Formula & Method & Remark & Result \\
\hline
interface of Al₀.₃₇₅In₀.₆₂₅P with Ga₀.₇₅In₀.₂₅As grown on AlAs(110) & ML-HSE06 + spin-orbit coupling & this method failed a lab check & VBO (In₀.₆₂₅Al₀.₃₇₅P relative to In₀.₂₅Ga₀.₇₅As) -0.72 eV \\
In0.6875Al0.3125As0.6875Sb0.3125/In0.6875Al0.3125As0.9375Sb0.0625 on GaSb(110) & ML-HSE06 + spin-orbit coupling & this method failed a lab check & VBO (In₀.₆₈₇₅Al₀.₃₁₂₅As₀.₆₈₇₅Sb₀.₃₁₂₅ relative to In₀.₆₈₇₅Al₀.₃₁₂₅As₀.₉₃₇₅Sb₀.₀₆₂₅) 0.16 eV \\
interface of In₀.₅Ga₀.₅As₀.₉₃₇₅Sb₀.₀₆₂₅ with Ga₀.₆₈₇₅Al₀.₃₁₂₅As grown on InP(001) & ML-HSE06 + spin-orbit coupling & this method failed a lab check & VBO (In₀.₅Ga₀.₅As₀.₉₃₇₅Sb₀.₀₆₂₅ relative to Al₀.₃₁₂₅Ga₀.₆₈₇₅As) 0.09 eV \\
interface of Ga₀.₃₁₂₅Al₀.₆₈₇₅As with Ga₀.₆₂₅In₀.₃₇₅P grown on Al₀.₈₇₅Ga₀.₁₂₅As(001) & ML-HSE06 + spin-orbit coupling & this method failed a lab check & VBO (Al₀.₆₈₇₅Ga₀.₃₁₂₅As relative to In₀.₃₇₅Ga₀.₆₂₅P) 0.04 eV \\
interface of GaN with In₀.₁₈₇₅Al₀.₅Ga₀.₃₁₂₅N grown on Al₀.₁₈₇₅Ga₀.₈₁₂₅N(0001) & ML-HSE06 + spin-orbit coupling & this method failed a lab check & VBO (GaN relative to In₀.₁₈₇₅Al₀.₅Ga₀.₃₁₂₅N) 0.12 eV \\
GaAs/Si0.875Ge0.125 on Si0.03125Ge0.96875(110) & ML-HSE06 + spin-orbit coupling & this method failed a lab check & VBO (GaAs relative to Si₀.₈₇₅Ge₀.₁₂₅) 0.01 eV \\
interface of In₀.₁₂₅Al₀.₁₂₅Ga₀.₇₅As₀.₃₇₅P₀.₆₂₅ with Al₀.₉₃₇₅Ga₀.₀₆₂₅As₀.₆₈₇₅Sb₀.₃₁₂₅ grown on Ge(110) & ML-HSE06 + spin-orbit coupling & this method failed a lab check & VBO (In₀.₁₂₅Al₀.₁₂₅Ga₀.₇₅As₀.₃₇₅P₀.₆₂₅ relative to Al₀.₉₃₇₅Ga₀.₀₆₂₅As₀.₆₈₇₅Sb₀.₃₁₂₅) -0.40 eV \\
Ge/In0.375Ga0.625P on GaP(001) & ML-HSE06 + spin-orbit coupling & this method failed a lab check & VBO (Ge relative to In₀.₃₇₅Ga₀.₆₂₅P) 1.09 eV \\
interface of GaSb₀.₆₈₇₅As₀.₃₁₂₅ with AlSb₀.₅As₀.₅ grown on In₀.₂₅Ga₀.₇₅As(001) & ML-HSE06 + spin-orbit coupling & this method failed a lab check & VBO (GaAs₀.₃₁₂₅Sb₀.₆₈₇₅ relative to AlAs₀.₅Sb₀.₅) 0.68 eV \\
interface of Cd₀.₂₅Mg₀.₇₅Se₀.₇₅Te₀.₂₅ with Mg₀.₇₅Hg₀.₂₅Se grown on In₀.₃₇₅Al₀.₆₂₅Sb(110) & ML-HSE06 + spin-orbit coupling & this method failed a lab check & VBO (Cd₀.₂₅Mg₀.₇₅Se₀.₇₅Te₀.₂₅ relative to Hg₀.₂₅Mg₀.₇₅Se) 0.11 eV \\
In0.625Al0.125Ga0.25As0.125P0.875/In0.0625Al0.625Ga0.3125As0.6875Sb0.3125 on InP(001) & ML-HSE06 + spin-orbit coupling & this method failed a lab check & VBO (In₀.₆₂₅Al₀.₁₂₅Ga₀.₂₅As₀.₁₂₅P₀.₈₇₅ relative to In₀.₀₆₂₅Al₀.₆₂₅Ga₀.₃₁₂₅As₀.₆₈₇₅Sb₀.₃₁₂₅) -0.37 eV \\
interface of CdS₀.₄₃₇₅Se₀.₄₃₇₅Te₀.₁₂₅ with In₀.₁₈₇₅Al₀.₀₆₂₅Ga₀.₇₅Sb grown on GaSb(110) & ML-HSE06 + spin-orbit coupling & this method failed a lab check & VBO (CdS₀.₄₃₇₅Se₀.₄₃₇₅Te₀.₁₂₅ relative to In₀.₁₈₇₅Al₀.₀₆₂₅Ga₀.₇₅Sb) -1.50 eV \\
interface of In₀.₈₁₂₅Ga₀.₁₈₇₅As₀.₈₇₅Sb₀.₁₂₅ with In₀.₃₇₅Al₀.₆₂₅As₀.₅Sb₀.₅ grown on Hg₀.₅Zn₀.₅Te(110) & ML-HSE06 + spin-orbit coupling & this method failed a lab check & VBO (In₀.₈₁₂₅Ga₀.₁₈₇₅As₀.₈₇₅Sb₀.₁₂₅ relative to In₀.₃₇₅Al₀.₆₂₅As₀.₅Sb₀.₅) 0.04 eV \\
InAs/In0.375Al0.625Sb on InAs(001) & ML-HSE06 + spin-orbit coupling & this method failed a lab check & VBO (InAs relative to In₀.₃₇₅Al₀.₆₂₅Sb) -0.51 eV \\
interface of Ge₀.₀₆₂₅Si₀.₉₃₇₅ with Ga₀.₉₃₇₅In₀.₀₆₂₅Sb grown on Ge(110) & ML-HSE06 + spin-orbit coupling & this method failed a lab check & VBO (Si₀.₉₃₇₅Ge₀.₀₆₂₅ relative to In₀.₀₆₂₅Ga₀.₉₃₇₅Sb) -1.16 eV \\
interface of Al₀.₆₂₅In₀.₃₇₅P with Ge₀.₅₃₁₂₅Si₀.₄₆₈₇₅ grown on GaP(001) & ML-HSE06 + spin-orbit coupling & this method failed a lab check & VBO (In₀.₃₇₅Al₀.₆₂₅P relative to Si₀.₄₆₈₇₅Ge₀.₅₃₁₂₅) -0.98 eV \\
interface of AlP with Al₀.₁₂₅In₀.₈₇₅As grown on InP(001) & ML-HSE06 + spin-orbit coupling & this method failed a lab check & VBO (AlP relative to In₀.₈₇₅Al₀.₁₂₅As) -0.65 eV \\
GaAs0.1875Sb0.8125/AlAs0.125Sb0.875 on In0.0625Al0.9375Sb(110) & ML-HSE06 + spin-orbit coupling & this method failed a lab check & VBO (GaAs₀.₁₈₇₅Sb₀.₈₁₂₅ relative to AlAs₀.₁₂₅Sb₀.₈₇₅) 0.47 eV \\
In0.5Ga0.5P0.125Sb0.875/In0.9375Al0.0625P on InP(001) & ML-HSE06 + spin-orbit coupling & this method failed a lab check & VBO (In₀.₅Ga₀.₅P₀.₁₂₅Sb₀.₈₇₅ relative to In₀.₉₃₇₅Al₀.₀₆₂₅P) 1.33 eV \\
interface of Al₀.₂₅Ga₀.₇₅As₀.₀₆₂₅Sb₀.₉₃₇₅ with Al₀.₈₁₂₅In₀.₁₈₇₅Sb grown on InP(001) & ML-HSE06 + spin-orbit coupling & this method failed a lab check & VBO (Al₀.₂₅Ga₀.₇₅As₀.₀₆₂₅Sb₀.₉₃₇₅ relative to In₀.₁₈₇₅Al₀.₈₁₂₅Sb) 0.15 eV \\
Al0.75Ga0.25As/AlSb on In0.3125Ga0.6875Sb(001) & ML-HSE06 + spin-orbit coupling & this method failed a lab check & VBO (Al₀.₇₅Ga₀.₂₅As relative to AlSb) -0.12 eV \\
interface of Ga₀.₈₁₂₅In₀.₁₈₇₅As with GaP grown on In₀.₂₅Al₀.₇₅P(001) & ML-HSE06 + spin-orbit coupling & this method failed a lab check & VBO (In₀.₁₈₇₅Ga₀.₈₁₂₅As relative to GaP) 0.54 eV \\
interface of InP₀.₂₅As₀.₇₅ with Mg₀.₁₈₇₅Zn₀.₈₁₂₅Te grown on GaSb(001) & ML-HSE06 + spin-orbit coupling & this method failed a lab check & VBO (InAs₀.₇₅P₀.₂₅ relative to Zn₀.₈₁₂₅Mg₀.₁₈₇₅Te) 0.15 eV \\
Hg0.6875Zn0.1875Cd0.125S0.1875Te0.8125/GaAs0.1875Sb0.8125 on InP(001) & ML-HSE06 + spin-orbit coupling & this method failed a lab check & VBO (Hg₀.₆₈₇₅Zn₀.₁₈₇₅Cd₀.₁₂₅S₀.₁₈₇₅Te₀.₈₁₂₅ relative to GaAs₀.₁₈₇₅Sb₀.₈₁₂₅) -0.21 eV \\
interface of Ga₀.₀₆₂₅In₀.₉₃₇₅P with In₀.₃₇₅Ga₀.₆₂₅As₀.₈₁₂₅Sb₀.₁₈₇₅ grown on InP(001) & ML-HSE06 + spin-orbit coupling & this method failed a lab check & VBO (In₀.₉₃₇₅Ga₀.₀₆₂₅P relative to In₀.₃₇₅Ga₀.₆₂₅As₀.₈₁₂₅Sb₀.₁₈₇₅) -0.64 eV \\
In0.5Ga0.5As0.9375P0.0625/In0.8125Al0.1875As on In0.5Al0.5As(001) & ML-HSE06 + spin-orbit coupling & this method failed a lab check & VBO (In₀.₅Ga₀.₅As₀.₉₃₇₅P₀.₀₆₂₅ relative to In₀.₈₁₂₅Al₀.₁₈₇₅As) -0.01 eV \\
interface of Al₀.₉₃₇₅In₀.₀₆₂₅As with AlP₀.₉₃₇₅As₀.₀₆₂₅ grown on GaP(110) & ML-HSE06 + spin-orbit coupling & this method failed a lab check & VBO (In₀.₀₆₂₅Al₀.₉₃₇₅As relative to AlAs₀.₀₆₂₅P₀.₉₃₇₅) 0.80 eV \\
interface of InSb₀.₆₂₅P₀.₃₇₅ with InSb grown on In₀.₅₆₂₅Al₀.₄₃₇₅Sb(001) & ML-HSE06 + spin-orbit coupling & this method failed a lab check & VBO (InP₀.₃₇₅Sb₀.₆₂₅ relative to InSb) -0.29 eV \\
interface of Ge₀.₄₃₇₅Si₀.₅₆₂₅ with GaP grown on AlAs(001) & ML-HSE06 + spin-orbit coupling & this method failed a lab check & VBO (Si₀.₅₆₂₅Ge₀.₄₃₇₅ relative to GaP) 0.42 eV \\
interface of In₀.₁₈₇₅Al₀.₂₅Ga₀.₅₆₂₅As with AlP₀.₂₅As₀.₇₅ grown on AlP₀.₆₈₇₅Sb₀.₃₁₂₅(001) & ML-HSE06 + spin-orbit coupling & this method failed a lab check & VBO (In₀.₁₈₇₅Al₀.₂₅Ga₀.₅₆₂₅As relative to AlAs₀.₇₅P₀.₂₅) 0.56 eV \\
interface of In₀.₆₈₇₅Ga₀.₃₁₂₅As₀.₂₅P₀.₇₅ with Si₀.₇₁₈₇₅Ge₀.₁₅₆₂₅Sn₀.₁₂₅ grown on Si₀.₅Ge₀.₅(001) & ML-HSE06 + spin-orbit coupling & this method failed a lab check & VBO (In₀.₆₈₇₅Ga₀.₃₁₂₅As₀.₂₅P₀.₇₅ relative to Si₀.₇₁₈₇₅Ge₀.₁₅₆₂₅Sn₀.₁₂₅) -0.32 eV \\
interface of Ge₀.₅₉₃₇₅Si₀.₄₀₆₂₅ with Ge grown on Ge(001) & ML-HSE06 + spin-orbit coupling & this method failed a lab check & VBO (Si₀.₄₀₆₂₅Ge₀.₅₉₃₇₅ relative to Ge) -0.24 eV \\